Estimated by a model fitted to DFT

Calculations on Fe on C's site next to Sb on C's site in 3C-SiC with surrogate HSE06 yield a binding energy at E_F = the valence band's top of -0.64 eV. Calculations on the first-neighbour pair formed by a single K interstitial and Ca substituting for Ga in β-Ga2O3 with estimated HSE06 yield a binding energy (positive if they attract) (Ca_Ga(0) + K_i(+1) → Ca_Ga–K_i(+1)) of 0.34 eV.